Surrogate-model predictions

We ran ML-estimated r²SCAN on V$_{\mathrm{Zn}}$-mediated Ti$_{\mathrm{Zn}}$ diffusion in zinc-blende ZnTe (F$\bar{4}$3m) (q = 0) and found that its migration barrier is 1.41 eV.